Within ML-r2SCAN, crystalline TiWC2 on amorphous HfO2 with 7 O/nm² between them (remark: a learned potential made the glass) is found to have a unrelaxed work of separation of 2.90 J/m². Within ML-r2SCAN, the amorphous Al2O3–Hf3Au interface (remark: a learned potential made the glass) is found to have a unrelaxed work of separation of 3.16 J/m². the amorphous Al2O3–Hf3Ta interface, interfacial oxygen 2 nm⁻² was studied in ML-r2SCAN (remark: a learned potential made the glass), where its unrelaxed work of separation equals 3.47 J/m². Within ML-r2SCAN, Ta3Ni on amorphous Al2O3 with 4.5 O/nm² between them (remark: a learned potential made the glass) is found to have a unrelaxed work of separation of 2.49 J/m². Within ML-r2SCAN, the amorphous Al2O3–crystalline VWN2 interface (remark: a learned potential made the glass) is found to have a unrelaxed work of separation of 1.59 J/m². Within ML-r2SCAN, crystalline AgHf on amorphous ZrO2 with 7 O/nm² between them (remark: a learned potential made the glass) is found to have a unrelaxed work of separation of 4.10 J/m². the amorphous Al2O3–crystalline MoWC2 interface was studied in ML-r2SCAN (remark: a learned potential made the glass), where its unrelaxed work of separation equals 0.96 J/m². the amorphous HfO2–largely disordered Zr3Ni interface was studied in ML-r2SCAN (remark: a learned potential made the glass), where its unrelaxed work of separation equals 3.86 J/m².